Machine-learning estimates, not calculations

{"compound": "Ac(111) [Fm-3m] on BaSiO3(001) [P2_12_12_1]", "method": "ML-estimated r²SCAN+rVV10", "remark": "this method failed a lab check: work of separation", "work per unit area to separate the interface into two free surfaces [J/m²]": 0.79}
{"compound": "Bi3Se4(0001) [R-3m] on InAs(110) [F-43m]", "method": "ML-estimated r²SCAN+rVV10", "remark": "this method failed a lab check: work of separation", "work per unit area to separate the interface into two free surfaces [J/m²]": 0.23}
{"compound": "Pm-3m SmRh(100) on P42/ncm AuI(001)", "method": "ML-estimated r²SCAN+rVV10", "remark": "this method failed a lab check: work of separation", "work per unit area to separate the interface into two free surfaces [J/m²]": 1.55}
{"compound": "ZrH2(112) [I4/mmm] on FeRh(100) [Pm-3m]", "method": "ML-estimated r²SCAN+rVV10", "work per unit area to separate the interface into two free surfaces [J/m²]": 2.97}
{"compound": "Mo5Ge3(110) [I4/mcm] on Al(110) [Fm-3m]", "method": "ML-estimated r²SCAN+rVV10", "work per unit area to separate the interface into two free surfaces [J/m²]": 3.05}
{"compound": "ScSb(100) [Fm-3m] on PbCl2(100) [Pnma]", "method": "ML-estimated r²SCAN+rVV10", "remark": "this method failed a lab check: work of separation", "work per unit area to separate the interface into two free surfaces [J/m²]": 0.63}
{"compound": "CdP2(100) [Pna2_1] on BaO2(001) [I4/mmm]", "method": "ML-estimated r²SCAN+rVV10", "work per unit area to separate the interface into two free surfaces [J/m²]": 0.51}
{"compound": "FeCo(110) [Pm-3m] on Li3NbO4(110) [I-43m]", "method": "ML-estimated r²SCAN+rVV10", "remark": "this method failed a lab check: work of separation", "work per unit area to separate the interface into two free surfaces [J/m²]": 1.12}
{"compound": "MoSi2(001) [I4/mmm] on Zn(0001) [P6_3/mmc]", "method": "ML-estimated r²SCAN+rVV10", "work per unit area to separate the interface into two free surfaces [J/m²]": 1.81}
{"compound": "BaCu2O2(100) [I4_1/amd] on GdTaO4(001) [P2/c]", "method": "ML-estimated r²SCAN+rVV10", "work per unit area to separate the interface into two free surfaces [J/m²]": 1.24}
{"compound": "V3Sb(100) [Pm-3n] on Nb3Se4(11-20) [P6_3/m]", "method": "ML-estimated r²SCAN+rVV10", "work per unit area to separate the interface into two free surfaces [J/m²]": 1.79}
{"compound": "Pm-3m HoMg(110) on P63/mmc Nb2AlC(0001)", "method": "ML-estimated r²SCAN+rVV10", "work per unit area to separate the interface into two free surfaces [J/m²]": 3.18}
{"compound": "Im-3m Ir3Ge7(100) on I41/amd Mo2N(001)", "method": "ML-estimated r²SCAN+rVV10", "work per unit area to separate the interface into two free surfaces [J/m²]": 2.88}
{"compound": "InP(111)B [F-43m] on BaMg2Bi2(0001) [P-3m1]", "method": "ML-estimated r²SCAN+rVV10", "work per unit area to separate the interface into two free surfaces [J/m²]": 1.27}
{"compound": "TiAlN2(110) [P4/mmm] [rock salt (100)] on Au(100) [Fm-3m]", "method": "ML-estimated r²SCAN+rVV10", "work per unit area to separate the interface into two free surfaces [J/m²]": 1.9}
{"compound": "NbGa3(101) [I4/mmm] on NbAs(103) [I4_1md]", "method": "ML-estimated r²SCAN+rVV10", "work per unit area to separate the interface into two free surfaces [J/m²]": 2.13}
{"compound": "P4/mbm YB4(001) on P2/c InNbO4(010)", "method": "ML-estimated r²SCAN+rVV10", "remark": "this method failed a lab check: work of separation", "work per unit area to separate the interface into two free surfaces [J/m²]": 2.77}
{"compound": "Y2C(0001) [R-3m] on Ni3N(0001) [P6_322]", "method": "ML-estimated r²SCAN+rVV10", "work per unit area to separate the interface into two free surfaces [J/m²]": 4.17}
{"compound": "Y(0001) on MgTiO3(10−14) (ilmenite structure)", "method": "ML-estimated r²SCAN+rVV10", "remark": "this method failed a lab check: a work of adhesion's change between two substrates", "reversible work per unit area to separate the interface into two free surfaces [J/m²]": 1.93}
{"compound": "Pt(100) [Fm-3m] on NdSe2(100) [P2_1/c]", "method": "ML-estimated r²SCAN+rVV10", "remark": "this method failed a lab check: work of separation", "work per unit area to separate the interface into two free surfaces [J/m²]": 2.19}
{"compound": "F-43m InP(110) on P-43m Cu3TaSe4(110)", "method": "ML-estimated r²SCAN+rVV10", "work per unit area to separate the interface into two free surfaces [J/m²]": 0.82}
{"compound": "W(110) [Im-3m] on CoF2(100) [P4_2/mnm]", "method": "ML-estimated r²SCAN+rVV10", "remark": "this method failed a lab check: work of separation", "work per unit area to separate the interface into two free surfaces [J/m²]": 2.02}
{"compound": "Pm-3m LaPb3(110) on P4/mcc NbTe4(100)", "method": "ML-estimated r²SCAN+rVV10", "work per unit area to separate the interface into two free surfaces [J/m²]": 1.04}
{"compound": "Cmcm ScGe2(021) on C2/m TaSb2(001)", "method": "ML-estimated r²SCAN+rVV10", "work per unit area to separate the interface into two free surfaces [J/m²]": 2.41}
{"compound": "Ta3B2(100) [P4/mbm] on Ti2InN(0001) [P6_3/mmc]", "method": "ML-estimated r²SCAN+rVV10", "work per unit area to separate the interface into two free surfaces [J/m²]": 4.77}
{"compound": "Tl(0001) on ZrN(110) (rock salt structure)", "method": "ML-estimated r²SCAN+rVV10", "remark": "this method has passed no lab check, and failed one on pairs that react", "reversible work per unit area to separate the interface into two free surfaces [J/m²]": 1.64}
{"compound": "YbPd(111) [Pm-3m] on TaO2(100) [P4_2/mnm]", "method": "ML-estimated r²SCAN+rVV10", "work per unit area to separate the interface into two free surfaces [J/m²]": 1.88}
{"compound": "ScNbO4(010) [P2/c] on CdTe(110) [F-43m]", "method": "ML-estimated r²SCAN+rVV10", "work per unit area to separate the interface into two free surfaces [J/m²]": 0.33}
{"compound": "CoAl(110) deposited on fluorite-structured PbF2(110)", "method": "ML-estimated r²SCAN+rVV10", "remark": "this method failed a lab check: a work of adhesion's change between two substrates", "reversible work per unit area to separate the interface into two free surfaces [J/m²]": 0.88}
{"compound": "Ho2O2Se(0001) [P-3m1] on Rb2Te(111) [Fm-3m]", "method": "ML-estimated r²SCAN+rVV10", "work per unit area to separate the interface into two free surfaces [J/m²]": 0.18}
{"compound": "P-421c Pd4S(001) on Pm-3n Nb3Te(100)", "method": "ML-estimated r²SCAN+rVV10", "work per unit area to separate the interface into two free surfaces [J/m²]": 4.7}
{"compound": "W5Si3(110) [I4/mcm] on Hf5Si3(10-10) [P6_3/mcm]", "method": "ML-estimated r²SCAN+rVV10", "work per unit area to separate the interface into two free surfaces [J/m²]": 4.26}